Estimates for ideal, clean interfaces

| formula | functional | remark | result |
|---|---|---|---|
| TaNi3(001) (Pmmn)/Au(111) (Fm-3m) interface | estimated r2SCAN+rVV10 | - | work of separation (WoS) 3.32 J m⁻² |
| TiC(100) (Fm-3m)/Cr(110) (Im-3m) interface | estimated r2SCAN+rVV10 | - | work of separation (WoS) 3.53 J m⁻² |
| I4/mcm Ta5Si3(110) on P-3m1 MgBe2N2(0001) | estimated r2SCAN+rVV10 | this method failed a lab check: work of separation | work of separation (WoS) 2.37 J m⁻² |
| Nb2C(201) (Pnma)/NiB(010) (Cmcm) interface | estimated r2SCAN+rVV10 | - | work of separation (WoS) 3.87 J m⁻² |
| TiTc(100) (Pm-3m)/Hf(10-11) (P6_3/mmc) interface | estimated r2SCAN+rVV10 | - | work of separation (WoS) 5.77 J m⁻² |
| I-4 ZnIn2Se4(100) on P4/nmm LaOCl(001) | estimated r2SCAN+rVV10 | - | work of separation (WoS) 0.25 J m⁻² |
| Hf3Al3C5(0001) (P6_3/mmc)/GaN(111)A (F-43m) interface | estimated r2SCAN+rVV10 | this method failed a lab check: work of separation | work of separation (WoS) 3.43 J m⁻² |
| NdCd(100) (Pm-3m)/CoGa3(001) (P4_2/mnm) interface | estimated r2SCAN+rVV10 | - | work of separation (WoS) 3.03 J m⁻² |
| SrZrO3(001) (Pnma)/ZnGa2O4(110) (Fd-3m) interface | estimated r2SCAN+rVV10 | - | work of separation (WoS) 2.64 J m⁻² |
| W2C(010) (Pbcn)/LaZn(100) (Pm-3m) interface | estimated r2SCAN+rVV10 | - | work of separation (WoS) 3.7 J m⁻² |
| NbN(10-11) (P-6m2)/Ti5Al2C3(0001) (R-3m) interface | estimated r2SCAN+rVV10 | - | work of separation (WoS) 3.9 J m⁻² |
| YAg(111) (Pm-3m)/TiRe(110) (Pm-3m) interface | estimated r2SCAN+rVV10 | - | work of separation (WoS) 3.17 J m⁻² |
| Fm-3m Al(111) on I4/mmm HfH2(112) | estimated r2SCAN+rVV10 | - | work of separation (WoS) 2.14 J m⁻² |
| Ni3C(01-12) (R-3c)/LaPd3(111) (Pm-3m) interface | estimated r2SCAN+rVV10 | - | work of separation (WoS) 3.32 J m⁻² |
| Mo(110) on IrO2(110) (rutile structure) | estimated r2SCAN+rVV10 | this method has passed no lab check, and failed one on pairs that react | interfacial cleavage energy 3.98 J m⁻² |
| KBiS2(10-14) (R-3m)/Nb2Se9(001) (P-1) interface | estimated r2SCAN+rVV10 | - | work of separation (WoS) 0.3 J m⁻² |
| CuScO2(10-10) (P6_3/mmc)/YOF(0001) (R-3m) interface | estimated r2SCAN+rVV10 | - | work of separation (WoS) 0.94 J m⁻² |
| OsP2(001) (Pnnm)/Ba5Nb4O15(0001) (P-3m1) interface | estimated r2SCAN+rVV10 | - | work of separation (WoS) 1.01 J m⁻² |
| Pa-3 MgSe2(110) on P2/c InTaO4(110) | estimated r2SCAN+rVV10 | - | work of separation (WoS) 1.08 J m⁻² |
| ScAl3(100) (Pm-3m)/InAs(100) (F-43m) interface | estimated r2SCAN+rVV10 | this method failed a lab check: work of separation | work of separation (WoS) 1.76 J m⁻² |
| BaF2(110)/Re(0001) interface | estimated r2SCAN+rVV10 | this method failed a lab check: a work of adhesion's change between two substrates | interfacial cleavage energy 0.45 J m⁻² |
| CuInO2(01-12) (R-3m)/CaPtO3(001) (Cmcm) interface | estimated r2SCAN+rVV10 | - | work of separation (WoS) 1.61 J m⁻² |
| BaSnF6(10-10) (R-3)/BeSe(100) (F-43m) interface | estimated r2SCAN+rVV10 | - | work of separation (WoS) 0.84 J m⁻² |
| CaSnO3(001) (Pnma)/GaP(110) (F-43m) interface | estimated r2SCAN+rVV10 | - | work of separation (WoS) 1.33 J m⁻² |
| F-43m TiPtSn(110) on Fm-3m PbSe(110) | estimated r2SCAN+rVV10 | - | work of separation (WoS) 1.74 J m⁻² |
| PtTe2(0001) (P-3m1)/DyCl3(001) (Cmcm) interface | estimated r2SCAN+rVV10 | this method failed a lab check: work of separation | work of separation (WoS) 0.2 J m⁻² |
| P4/mmm FePd(001) on Pm-3m LaPb3(110) | estimated r2SCAN+rVV10 | - | work of separation (WoS) 2.16 J m⁻² |
| LaGaO3(120)/CuAu(101) interface | estimated r2SCAN+rVV10 | this method failed a lab check: a work of adhesion's change between two substrates | interfacial cleavage energy 0.94 J m⁻² |
| CuPd(110) on YAlO3(001) (orthorhombic perovskite structure) | estimated r2SCAN+rVV10 | this method failed a lab check: a work of adhesion's change between two substrates | interfacial cleavage energy 1.47 J m⁻² |
| CdF2(111)/Ta(110) interface | estimated r2SCAN+rVV10 | this method failed a lab check: a work of adhesion's change between two substrates | interfacial cleavage energy 2.04 J m⁻² |
| SrSnO3(001)/Cu(001) interface | estimated r2SCAN+rVV10 | this method failed a lab check: a work of adhesion's change between two substrates | interfacial cleavage energy 1.6 J m⁻² |
| Al(111) (Fm-3m)/CuBS2(101) (I-42d) interface | estimated r2SCAN+rVV10 | this method failed a lab check: work of separation | work of separation (WoS) 1.42 J m⁻² |